# A fitted model's guesses for materials that may not exist

Eu2Pt3(P2O7)2 [P-1] was studied in ML-r²SCAN, where its valence-band hole effective mass equals 11.5 m_0.
Within ML-r²SCAN, the Ba<sub>2</sub>CuGe<sub>3</sub> (311) surface [Fmmm] is found to have an electron work function of 3.03 eV.